Estimates for ideal, clean interfaces

fcc Au(100)/tetragonal CuGaSe2(110); surrogate r2SCAN+rVV10 (remark: this method failed a lab check: work of separation); work of separation 1.08 J/m²
cubic LaCd(110)/tetragonal PbClF(001); surrogate r2SCAN+rVV10 (remark: this method failed a lab check: work of separation); work of separation 1.06 J/m²
α-Ta(100)/orthorhombic ScSi(111); surrogate r2SCAN+rVV10; work of separation 3.23 J/m²
CrB-type TaB(010)/orthorhombic ScGe2(021); surrogate r2SCAN+rVV10; work of separation 4.08 J/m²
Fmmm Cs2P3(111) on Fm-3m Na2Te(111); surrogate r2SCAN+rVV10; work of separation 0.26 J/m²
cubic PtSn2(110)/cubic GaAs(110); surrogate r2SCAN+rVV10 (remark: this method failed a lab check: work of separation); work of separation 0.8 J/m²
rhombohedral KDyS2(10-14)/trigonal Ag2BaS2(10-11); surrogate r2SCAN+rVV10; work of separation 0.71 J/m²
hexagonal WC(10-10)/cubic YPt3(100); surrogate r2SCAN+rVV10; work of separation 4.7 J/m²